Formula  Space group  Case  Method  Result
Ag2 Mg1 S4 Sn1  No. 121  (110) surface  ML-r²SCAN+rVV10  azimuthally averaged tensile surface stress 0.36 N/m
Mg4Ga2Bi  Cmcm  -  ML-DFT (r2SCAN)  reflectivity at 450 nm 66.2 %
BaCu7Cd5  Imm2  -  ML-DFT (r2SCAN)  Q_LSP (−ε′/ε″) at 633 nm 1.25
NdZnAsO  R-3m  -  ML-DFT (r2SCAN)  hydrostatic bulk modulus 94 GPa